ML-RPBE predicts that the (113) face of tetragonal LiZnGaAs₂ in P-4m2 has a C adsorption energy (RPBE) of 4.29 eV.
ML-r²SCAN predicts that the (110) surface of CaMgZn4 in F-43m has a DFT-r2SCAN CO adsorption energy of -0.88 eV.
ML-RPBE predicts that the (001) face of tetragonal ZrFe₂Ga₄ in I4/mmm has a N adsorption energy (RPBE) of -0.28 eV.
ML-RPBE predicts that the (10-10) face of hexagonal Pt₂BiSe in P-6m2 has a ΔE_ads(CO) at the RPBE level of -0.96 eV.
ML-RPBE predicts that the (100) face of monoclinic TiSeW in C2/m has a H adsorption energy (RPBE) of -0.18 eV.
an ML model of the study of adsorption in HSE06+D4 (starting from r²SCAN+rVV10's structures) gives the (001) face of monoclinic CsCu₂NbTe₄ in C2 an adsorption energy ΔE_O calculated with HSE06+D4 of 1.68 eV.
ML-RPBE predicts that the (100) face of cubic Zr₃NbCu₄ in Pm-3m has an O adsorption energy (RPBE) of -2.58 eV.
ML-RPBE predicts that the (001) face of tetragonal tantalum tetratelluride in P4/mcc has a H adsorption energy (RPBE) of 0.37 eV.
ML-r²SCAN predicts that the (401) face of monoclinic LaNiGa in C2/m has a r²SCAN ΔE_ads(Cl) of -2.61 eV.
ML-RPBE predicts that the (010) face of orthorhombic Mg₂SnGeN₄ in Pmn2₁ has a N adsorption energy (RPBE) of 1.99 eV.
an ML model of the study of adsorption in HSE06+D4 (starting from r²SCAN's structures) gives the (001) face of tetragonal Fe₂OsAl in I4/mmm an adsorption energy ΔE_H calculated with HSE06+D4 of -0.77 eV.
ML-r²SCAN gives the (111) face of tetragonal TiIrPt₂ in P4/mmm a r²SCAN ΔE_ads(H) of -0.80 eV.
an ML model of the study of adsorption in HSE06+D4 (starting from r²SCAN's structures) gives the (01-18) face of rhombohedral Hf₂PS₂ in R-3m an E_ads of OH (HSE06+D4) of -0.97 eV.
ML-BEEF-vdW, on RPBE's structures predicts that the (105) surface of TaIn3 in I4/mmm has an adsorption energy ΔE_O calculated with the BEEF-vdW functional of -1.30 eV.
ML-RPBE gives the (101) face of tetragonal Ni₁₃VO₁₆ in P4/mmm a C adsorption energy (RPBE) of 3.05 eV.
an ML model of the study of adsorption in HSE06 (starting from r²SCAN's structures) gives the (001) surface of Y2CoZn in Amm2 a hybrid-DFT (HSE06) adsorption energy for *H of -0.82 eV.